Machine-learning estimates, not calculations

{"compound": "monoclinic HfO2", "system": "Nb_Hf-Ta_Hf complex", "method": "ML-HSE06", "binding energy for E_F pinned at the conduction band's bottom [eV]": -0.07}
{"compound": "4H-SiC", "space_group": "P63mc", "system": "Ge on the Si site next to Zn replacing a C atom", "method": "surrogate HSE06", "binding energy (Fermi level at mid-gap) [eV]": 0.12}